# Surrogate-model predictions for real and hypothetical materials (not simulated directly)

## VNi5Al4 (P4/mmm, #123)
ML-DFT (r2SCAN) results
ρ_calc: 6.44 g/cm^3